Surrogate-model predictions (not first-principles results)

crystal & space group & functional & result \\
\hline
CaMn$_{2}$(PO$_{4}$)$_{2}$ & P$\bar{1}$ & ML-r2SCAN+U & hole mass 12.9 m_0 \\
ScGa$_{2}$AlO$_{6}$ & R3 & ML-r²SCAN & hole mass 3.4 m_0 \\
Rb3RuF8 & I4/mmm & ML-r²SCAN & hole mass 20.4 m_0 \\
TlGdCr2O8 & R-3m & ML-r²SCAN & hole mass 3.3 m_0 \\
CuAl$_{5}$Te$_{8}$ & P1 & ML-r2SCAN+rVV10 & hole mass 0.80 m_0 \\
Sr$_{6}$As$_{2}$Pb$_{2}$O$_{13}$ & C2/m & ML-r2SCAN+rVV10 & hole mass 1.39 m_0 \\
BaPb$_{2}$ClF$_{5}$ & P4/nmm & ML-r²SCAN & hole mass 2.24 m_0 \\
LiSrAgSnS4 & I-4 & ML-r²SCAN & hole mass 0.76 m_0 \\
Mn$_{3}$SrI$_{8}$ & Im$\bar{3}$ & ML-r2SCAN+U+rVV10 & hole mass 1.91 m_0 \\
SnGe$_{2}$O$_{6}$ & P4$_{2}$/mnm & an ML model of a calculation of effective masses (r2SCAN on HSE06's structure, without spin-orbit coupling) & avg. m$_{h}$* 1.45 m_0 \\
KBaTaO$_{4}$ & I4mm & ML-r²SCAN & hole mass 2.82 m_0 \\
VTe$_{2}$O$_{4}$F$_{4}$ & P2$_{1}$ & ML-r²SCAN & hole mass 20.0 m_0 \\
CuAuS & P622 & ML-r2SCAN+rVV10, without spin-orbit coupling, averaged at 300 K, over all directions & avg. m$_{h}$* 0.89 m_0 \\
Nd$_{8}$MnFe$_{3}$Pt$_{4}$O$_{24}$ & P4/nmm & ML-r2SCAN+U & hole mass 3.3 m_0 \\
AgMgInTe$_{3}$ & Cm & ML-r2SCAN+rVV10 & hole mass 0.54 m_0 \\
ReH$_{7}$Sc$_{2}$O$_{5}$ & Cmmm & ML-r2SCAN+rVV10 & hole mass 2.86 m_0 \\